Output of a DFT surrogate for known or invented materials.

[ML-DFT (r2SCAN)] La3FeGaTe7 (P63), at 300 K: isotopically pure lattice thermal conductivity = 0.59 W/(m K)
[ML-hybrid DFT (HSE06)] trigonal YCuS2 (P3m1, #156), vacant Y site (remark: further charges may be stable): transition level above valence band (0/-1) = 0.21 eV
[ML-DFT (r2SCAN)] monoclinic Sc6CuGa3 (P21/m, #11): shear modulus = 39.7 GPa
[ML-r2SCAN+rVV10] stack of two Y2S3 monolayers (remark: this method failed a lab check): work of separation = 0.296 J/m²
[ML-DFT (r2SCAN)] Al host with Sn solute at T = 900 K: free energy of segregation to grain boundaries = -0.64 eV
[ML-r2SCAN+rVV10] a-Si0.58Ge0.33Li0.09O1.865 (remark: a learned potential made the glass): formation energy = -2.51 eV/atom
[ML-r2SCAN+rVV10] KBr(110) covered by Pd(111) (remark: this method failed a lab check): work of separation = 0.66 J/m²
[ML-r2SCAN with HSE06 band edges] WNi4 on an O-terminated diamond(100) substrate (remark: this method failed a lab check): electron barrier = 3.25 eV
[ML-DFT (r2SCAN)] orthorhombic IrSnP (Pmn21, #31): shear modulus = 89 GPa
[an ML model of a learned potential] non-crystalline AlMgScOx (Al:Mg:Sc = 49:42:9): density = 2.99 g/cm³
[ML-r2SCAN+rVV10 with HSE06 band edges] α-Mg3Sb2(0001)/rhombohedral InSe(0001) heterojunction: valence offset (film less substrate) = 1.62 eV
[ML-r2SCAN+rVV10 with HSE06 band edges] cubic Rb2O(111)/cubic SrTiO3(100) heterojunction: valence offset (film less substrate) = 2.24 eV
[ML-DFT (r2SCAN)] monoclinic YBeTaO5(10-2) (C2/c, #15): ionization potential = 6.79 eV
[ML-r2SCAN+rVV10] Al-terminated Ti3AlC2(0001) covered by Cd(0001) (remark: this method failed a lab check): work of separation = 1.42 J/m²
[ML-DD-RSH-CAM] hexagonal NdTa7O19 (neodymium heptatantalate) (P-6c2, #188), vacant O site (remark: further charges may be stable; 4f levels left out): transition level above valence band (+1/0) = 4.67 eV
[ML-hybrid DFT (HSE06)] a-Sc0.47Al0.44Y0.09O1.5 (remark: a learned potential made the glass): estimated gap with tail states = 5.23 eV
[ML-DFT (r2SCAN)] triclinic Mn3V2NiP8 (P1, #1): bulk modulus = 117 GPa
[ML-DFT (r2SCAN)] tetragonal Hf6AgPt2(113) (P4/nmm, #129): work function = 4.03 eV
[ML-DFT (r2SCAN)] monoclinic Cs7(CN)Br6 (Cm, #8), at a temperature of 300 K: isotopically pure lattice thermal conductivity = 0.38 W/(m K)
[ML-DFT (r2SCAN)] Cu5Ge (C2/m), (021) surface: surface energy = 1.31 J/m²
[ML-DFT (r2SCAN)] a-La0.61Mg0.23Si0.16O1.465 (remark: a learned potential made the glass): formation energy = -3.36 eV/atom
[ML-DFT (r2SCAN)] Ge3In8 (C2/m): plasma frequency = 6.23 eV
[ML-r2SCAN+rVV10] amorphous Sn60Ga23In17 oxide (remark: a learned potential made the glass): formation energy = -1.80 eV/atom
[ML-r2SCAN+rVV10 with HSE06 band edges] MgCO3(10−14) covered by Ag(111): electron barrier = 2.68 eV
[ML-DFT (r2SCAN)] amorphous SiO2/HfO2 with an oxide layer of 75% Nd and 25% Na (remark: a learned potential made the glass; this method failed a lab check; the HfO2 is largely crystalline): threshold shift = -0.926 V
[ML-hybrid DFT (HSE06)] a-In0.02Ge0.18Se0.8 (remark: a learned potential made the glass): estimated gap without tail states = 2.31 eV
[ML-r2SCAN+rVV10] hexagonal Ru(10-11)/monoclinic MoO2(010) (remark: this method failed a lab check): work of separation = 2.72 J/m²
[ML-DFT (r2SCAN)] HfAl3Ge11N19 (P63/m): hole mass = 2.06 m_e
[ML-DFT (r2SCAN)] tetragonal Cu4NpO5 (I4/m, #87), at a temperature of 300 K: isotopically pure lattice thermal conductivity = 5.0 W/(m K)
[ML-hybrid DFT (HSE06)] orthorhombic HgB4S7 (Pmn21, #31): formation energy = -0.44 eV per atom
[ML-DFT (r2SCAN)] tetragonal Na3La3Mg2Al2S3O20 (I41/a, #88): shear modulus = 62 GPa
[ML-r2SCAN+rVV10 with HSE06 band edges] ScN(001) covered by La(111): electron barrier = -0.42 eV